Estimates from a network trained on simulations for materials that may not exist:

crystal; symmetry; functional; result
Cd2SnSb2I2; P-4m2; ML-r²SCAN; r2SCAN electronic dielectric constant 8.6
Al5Dy3O12; P1; ML-r²SCAN; ε_inf 3.55
AsNa3; P6_3/mmc; ML-r²SCAN; ε_inf 6.99
Ba3BiCsPb; Pmc2_1; ML-r²SCAN; ε_inf 11.0
Nd3Au3As4; I-43d; ML-HSE06; ε_inf 19.0
Ba3KSbTe2; Cc; ML-HSE06; ε_inf 6.08
AgSbS2; C2/c; ML-HSE06, on the structure from r²SCAN+rVV10; ε∞ (HSE06) 7.79
Cd3MgS5; Pm; ML-HSE06; ε_inf 5.00
MgCdTe3As6; P2221; ML-r²SCAN; r2SCAN electronic dielectric constant 10.6
Al4GeS4; P4; ML-r²SCAN; ε_inf 5.85
Ba2SbI; R-3m; ML-HSE06; ε_inf 5.86
AsIn3S6; P-1; ML-r²SCAN; r2SCAN electronic dielectric constant 7.25
CCaGeN2O2; Cm; ML-PBE0; ε_inf 3.05
Ca2ScGaO5; Ima2; ML-HSE06; ε_inf 3.49
AlO; I4/mmm; ML-r²SCAN; ε_inf 3.64
Na3AlSb2; Ibam; ML-HSE06; ε_inf 7.72
Mo2O18PuS6W9; C2/c; ML-r²SCAN and r²SCAN+rVV10; ε_inf 8.5
YTh6NbO16; F-43m; ML-r²SCAN; r2SCAN electronic dielectric constant 4.68
CaIn2P4Sr2; C2/m; ML-r²SCAN and r²SCAN+rVV10; ε_inf 8.8
KLiS2O7; P-1; ML-HSE06; ε_inf 2.20
AcGe2K2O8Tm; Pna2_1; ML-r²SCAN and r²SCAN+rVV10; ε_inf 3.22
C4H3Cl4S4Rb; P-1; ML-r²SCAN and r²SCAN+rVV10; ε_inf 3.19
BiCeS3; R3m; ML-r²SCAN; ε_inf 8.5
InSb2Se4Te2Tl3; P3m1; ML-r²SCAN; r2SCAN electronic dielectric constant 17.3